Properties predicted by machine learning for possibly hypothetical materials.

Q: What does ML-HSE06+D3 give for PbRb2O2 [P-1, triclinic]?
A: The estimated band gap is 2.8 eV.